Machine-learning estimates, not calculations

[surrogate HSE06] aluminium nitride (AlN), In atom occupying an Al lattice site adjacent to a Nb atom occupying an Al lattice site: pair binding energy for In_Al⁰ + Nb_Al²⁻ -> (In_Al–Nb_Al)²⁻ (positive = bound) = 0.28 eV